orthorhombic ordered Cs0.5Li0.5CuI2 (No. 23) by ML-r2SCAN+rVV10 -> incompressibility 12 GPa
crystalline HfTaC2 gate on a-ZrO2 by ML-DFT-r2SCAN (remark: a learned potential made the glass) -> work per unit area to separate the interface without relaxation 2.2 J m-2
rhombohedral B5C3N4 (No. 166) by ML-DFT-r2SCAN -> incompressibility 149 GPa
Li(110)/Si-ended W5Si3(110) (W5Si3 type) by ML-r2SCAN+rVV10 (remark: this method failed a lab check) -> W_sep 2.2 J m-2
hexagonal ordered Zr0.5Ti0.5Ni3 (No. 187) by ML-DFT-r2SCAN -> ωp 2.4 eV
a-Hf0.7Ga0.3O1.35N0.34/InP interface by ML-r2SCAN with hybrid band edges (remark: a learned potential made the glass; this method failed a lab check) -> conduction-band edge of Hf0.7Ga0.3O1.35N0.34 above that of InP 2.1 eV
TaAl3 contact on InGaP2(110) by ML-r2SCAN with HSE06 band edges (remark: this method failed a lab check) -> n-type SBH 0.7 eV
Si2N2O(110) (Cmc2_1) with a LaPt2(100) (Fd-3m) overlayer by ML-r2SCAN+rVV10 with HSE06 band edges (remark: this method failed a lab check) -> n-type SBH 3.7 eV